{"compound": "Zr2IrGe2", "space_group": "No. 12", "method": "ML-r2SCAN", "interband ε2 (1.5 eV)": 23.0}
{"compound": "Ba2RhGa", "space_group": "P4/mmm", "method": "ML-r2SCAN", "interband ε2 (1.5 eV)": 12.9}
{"compound": "Al3Pt2Sn", "space_group": "No. 227", "method": "ML-r2SCAN", "interband ε2 (1.5 eV)": 22.0}
{"compound": "Ta16B8C3N", "space_group": "No. 55", "method": "ML-r2SCAN", "interband ε2 (1.5 eV)": 26.1}
{"compound": "ZrFe2CuP", "space_group": "No. 107", "method": "ML-r2SCAN", "interband ε2 (1.5 eV)": 26.6}
{"compound": "Hf2PtAl2", "space_group": "No. 127", "method": "ML-r2SCAN", "interband ε2 (1.5 eV)": 21.3}
{"compound": "Sn14ZrAl", "space_group": "No. 38", "method": "ML-r2SCAN", "interband ε2 (1.5 eV)": 50.0}
{"compound": "SrCoPt", "space_group": "No. 129", "method": "ML-r2SCAN", "interband ε2 (1.5 eV)": 19.5}
{"compound": "CaLa2Au8", "space_group": "No. 12", "method": "ML-r2SCAN", "interband ε2 (1.5 eV)": 22.0}
{"compound": "Hf7MnNb14Cr8Co2", "space_group": "No. 82", "method": "ML-r2SCAN", "interband ε2 (1.5 eV)": 36.1}
{"compound": "W2FeMn", "space_group": "No. 123", "method": "ML-r2SCAN", "interband ε2 (1.5 eV)": 39.2}
{"compound": "Cu4Au3", "space_group": "No. 71", "method": "ML-r2SCAN", "interband ε2 (1.5 eV)": 4.18}
{"compound": "CeIn", "space_group": "No. 221", "method": "ML-r2SCAN", "interband ε2 (1.5 eV)": 29.6}
{"compound": "MoMnPt2", "space_group": "P4/mmm", "method": "ML-r2SCAN", "interband ε2 (1.5 eV)": 41.4}
{"compound": "HfNi2B2", "space_group": "C2/c", "method": "ML-r2SCAN", "interband ε2 (1.5 eV)": 23.7}
{"compound": "Tb3Rh3Ga8", "space_group": "No. 71", "method": "ML-r2SCAN", "interband ε2 (1.5 eV)": 24.4}
{"compound": "AgIn5Ni2", "space_group": "No. 63", "method": "ML-r2SCAN", "interband ε2 (1.5 eV)": 28.7}
{"compound": "Zr3VAu2Zn3", "space_group": "No. 189", "method": "ML-r2SCAN", "interband ε2 (1.5 eV)": 27.8}
{"compound": "Sc4Bi3In2", "space_group": "No. 164", "method": "ML-r2SCAN", "interband ε2 (1.5 eV)": 23.2}
{"compound": "PtFe2B6", "space_group": "Immm", "method": "ML-r2SCAN", "interband ε2 (1.5 eV)": 23.3}
{"compound": "Mg3Cu2NiGe3", "space_group": "C2221", "method": "ML-r2SCAN", "interband ε2 (1.5 eV)": 17.7}
{"compound": "Ca2IrSi3", "space_group": "No. 69", "method": "ML-r2SCAN", "interband ε2 (1.5 eV)": 14.3}
{"compound": "Hf24Cu9NiPt2", "space_group": "No. 123", "method": "ML-r2SCAN", "interband ε2 (1.5 eV)": 26.0}
{"compound": "SrCa2Ga2", "space_group": "No. 127", "method": "ML-r2SCAN", "interband ε2 (1.5 eV)": 19.9}